A fitted model's guesses for real and hypothetical materials (not first-principles results).

the In₀.₂₅Ga₀.₇₅As₀.₂₅Sb₀.₇₅/In₀.₉₃₇₅Ga₀.₀₆₂₅As₀.₃₁₂₅P₀.₆₈₇₅ heterojunction, coherently strained to (001)-oriented GaAs was studied in ML-HSE06+SOC (remark: this method failed a lab check), where its Ec(second layer) - Ec(first layer) equals -0.28 eV.
Within ML-r2SCAN meta-GGA, a Ti₃GaC₂ MAX phase(0001) slab is found to have a work function Φ of 4.62 eV.
Within ML-r²SCAN+rVV10, FrY₂Tl₃Fe₂Cl₁₂ (space group R-3) is found to have an effective mass of holes of 29.6 m_e.
amorphous As–Sb–Se (5 at.% As, 49 at.% Sb and 46 at.% Se) was studied in ML-r²SCAN with HSE06's shift (remark: a learned potential made the glass; this method failed a lab check), where its estimated Tauc bandgap Eg equals 0.81 eV.
CaMnCoAs₂ (space group I-4m2) was studied in ML-r2SCAN meta-GGA, where its estimated bandgap equals 0.00 eV.
Na₃CeBr₆ (space group Cm) was studied in ML-r²SCAN+rVV10, where its effective mass of holes equals 45 m_e.
LaMoO3 (space group Pnma) was studied in ML-r²SCAN+U, where its G equals 65 GPa.
Within ML-r2SCAN meta-GGA, Ir in dilute solid solution in molybdenum (space group Im-3m) is found to have a heat of solution ΔH_sol from the pure element of 0.34 eV.
PrAcAl2O6 (space group R32) was studied in ML-r2SCAN meta-GGA, where its ΔHf equals -3.59 eV atom⁻¹.
Rb₂LiInAs₂ (space group Ibam) was studied in ML-HSE06 hybrid DFT, where its estimated bandgap equals 1.50 eV.
Within ML-r²SCAN+rVV10, amorphous Ge–Sb–Te–Se (12 at.% Ge, 42 at.% Sb, 19 at.% Te and 27 at.% Se) (remark: a learned potential made the glass) is found to have a Young's modulus (Y) of 23.8 GPa.
Within ML-r2SCAN meta-GGA, InZn on amorphous SiO2 (remark: a learned potential made the glass) is found to have an unrelaxed work of adhesion of 0.09 J/m².